# Values estimated by a neural network for possibly hypothetical materials

## SrCoRhSeAs [P4/nmm, tetragonal]
ML-DFT (r2SCAN) results
cohesive energy E_c including the spin-orbit interaction: 4.23 eV atom⁻¹

## La6CoIn2 [Amm2, orthorhombic]
ML-DFT (r2SCAN) results
rms electron group velocity at E_F: 2.06 ×10⁵ m/s